Estimates from a network trained on simulations for known or invented materials

formula  functional  remark  ideal work of separation with unrelaxed surfaces [J/m^2]
AuHf on amorphous ZrO2 with 2 O/nm² between them  ML-r2SCAN  a learned potential made the glass  4.1
HfO₂/MgMo interface  ML-r2SCAN  a learned potential made the glass  1.9
HfO₂/crystalline Nb₃NiN₄ interface, with 2 interfacial O atoms per nm²  ML-r2SCAN  a learned potential made the glass  3.6
HfO₂/Cd₃Tc interface  ML-r2SCAN  a learned potential made the glass  0.6
ZrO₂/crystalline Ta₃ZrN₄ interface, with 2 interfacial O atoms per nm²  ML-r2SCAN  a learned potential made the glass  3.8
PbPt on amorphous HfO2  ML-r2SCAN  a learned potential made the glass  0.3
Al₂O₃/YTi interface  ML-r2SCAN  a learned potential made the glass  3.8
Al₂O₃/CaSb interface  ML-r2SCAN  a learned potential made the glass  1.6
Al₂O₃/crystalline Tc₃TiC₄ interface  ML-r2SCAN  a learned potential made the glass  1.0
SiO₂/crystalline NbC interface  ML-r2SCAN  a learned potential made the glass  0.9
Ti3Tl on amorphous Al2O3  ML-r2SCAN  a learned potential made the glass  1.6
HfO₂/crystalline AlMo interface, with 4.5 interfacial O atoms per nm²  ML-r2SCAN  a learned potential made the glass  2.9
Al₂O₃/Al₃Os interface  ML-r2SCAN  a learned potential made the glass  1.8
SiO₂/Re₃Bi interface  ML-r2SCAN  a learned potential made the glass  0.0
AlSi3 on amorphous ZrO2  ML-r2SCAN  a learned potential made the glass  2.4
crystalline TaC on amorphous Al2O3  ML-r2SCAN  a learned potential made the glass  1.4
Al₂O₃/AuSr interface, with 2 interfacial O atoms per nm²  ML-r2SCAN  a learned potential made the glass  2.1
Al₂O₃/Ni₃Pt interface, with 7 interfacial O atoms per nm²  ML-r2SCAN  a learned potential made the glass  1.9
HfO₂/crystalline TaTiN₂ interface, with 7 interfacial O atoms per nm²  ML-r2SCAN  a learned potential made the glass  4.7
ZrO₂/Zr₃Au interface  ML-r2SCAN  a learned potential made the glass  3.8
SiO₂/crystalline TaWC₂ interface  ML-r2SCAN  a learned potential made the glass  0.8
Al₂O₃/AgHf interface  ML-r2SCAN  a learned potential made the glass  1.5
ZrO₂/In₃Nb interface  ML-r2SCAN  a learned potential made the glass  0.6
largely disordered IrW on amorphous Al2O3  ML-r2SCAN  a learned potential made the glass  2.7